Machine-learning estimates (not simulated directly)

compound	space group	case	method	remark	(+/0) level relative to the valence band maximum [eV]
ZnIn4As4Se	R3m	Br on Se's site	ML-HSE06	further charges may be stable	0.49
Ga2Cr3O12	Pbcn	H at an interstitial site (H_{i})	ML-DD-RSH-CAM	further charges may be stable	2.53
spinel Mg2SiO4	-	samarium replacing magnesium	ML-DD-RSH-CAM	further charges may be stable; 4f levels left out	7.73
In2OSeF2	R-3m	vacancy on the O sublattice (VO)	ML-r²SCAN with HSE06 band edges	further charges may be stable	1.52
GeS2	I41/acd	Cl at the S position (ClS)	ML-r²SCAN+rVV10 with HSE06 band edges	further charges may be stable	1.99
B6H12O2	P-1	vacancy on the H sublattice (VH)	ML-HSE06	further charges may be stable	2.65
FePS	P21/c	N at the S position (NS)	ML-r²SCAN with HSE06 band edges	further charges may be stable	0.56
InSbO4	P2/c	O self-interstitial (O_{i})	ML-HSE06	further charges may be stable	1.25
ordered In0.25Ga1.75O3	P-1	Au at the Ga position (AuGa)	ML-r²SCAN with HSE06 band edges	further charges may be stable	1.69
Ba2HgS3	Pnma	vacancy on the S sublattice (VS)	ML-DD-RSH-CAM	further charges may be stable	1.52
SrWO4	I41/a	interstitial H	ML-DD-RSH-CAM	further charges may be stable	5.31
BaSe	P42/mbc	Sr on Ba's site	ML-HSE06	further charges may be stable	0.01
ordered In1.5Al0.5O3	R-3	F at the O position (FO)	ML-HSE06	further charges may be stable	3.34
ordered MgSe0.8S0.2	R3m	Se self-interstitial (Se_{i})	ML-HSE06	further charges may be stable	0.58
Na2Al3In7P10	F-43m	interstitial P	ML-HSE06	further charges may be stable	0.47
MgSnN2	I-42d	Co at the Mg position (CoMg)	ML-HSE06	further charges may be stable	1.09